Approximate values from a learned model for possibly hypothetical materials (not simulated directly).

Ga7AlAs8 (F-43m), Ni on Ga's site
functional: ML-r²SCAN with HSE06 band edges
remark: further charges may be stable
E(0/-1) - E_VBM: 0.36 eV

strontium metaniobate (Pbcn, no. 60), Nb_i center
functional: ML-DD-RSH-CAM
remark: further charges may be stable
E(0/-1) - E_VBM: 5.32 eV

ordered In0.5Al0.5N (Pna21, no. 33), Mg_Al center
functional: ML-HSE06 hybrid DFT
remark: further charges may be stable
E(0/-1) - E_VBM: 0.50 eV

C4H8ClCuOS (P21/c, no. 14), N_C center
functional: ML-HSE06 hybrid DFT
remark: further charges may be stable
E(0/-1) - E_VBM: 2.05 eV

KLi4NbO5 (P-1), W on Nb's site
functional: ML-HSE06 hybrid DFT
remark: further charges may be stable
E(0/-1) - E_VBM: 4.96 eV

CaAs2O6 (P-31m, no. 162), Ge_As center
functional: ML-DD-RSH-CAM
remark: further charges may be stable
E(0/-1) - E_VBM: 2.85 eV

BaTiGeO5 (C2/c, no. 15), Fe_Ge center
functional: ML-HSE06 hybrid DFT
remark: further charges may be stable
E(0/-1) - E_VBM: 1.43 eV

Ba3Y2Sc4B2O15 (Cc, no. 9), Sc_Ba center
functional: ML-r²SCAN with HSE06 band edges
remark: further charges may be stable
E(0/-1) - E_VBM: 4.89 eV

Na3Ag3W2O6F6 (R-3), Ho on W's site
functional: ML-DD-RSH-CAM
remark: further charges may be stable; 4f levels left out
E(0/-1) - E_VBM: 2.46 eV

GdFeO3-type BiRhO3, v_O center
functional: ML-r²SCAN with HSE06 band edges
remark: further charges may be stable
E(0/-1) - E_VBM: 0.94 eV

Cu10Te4S13 (Cm, no. 8), N_S center
functional: ML-DD-RSH-CAM
remark: further charges may be stable
E(0/-1) - E_VBM: 0.44 eV

LiMgAlS3 (Cc), Mg vacancy
functional: ML-HSE06 hybrid DFT
remark: further charges may be stable
E(0/-1) - E_VBM: 1.56 eV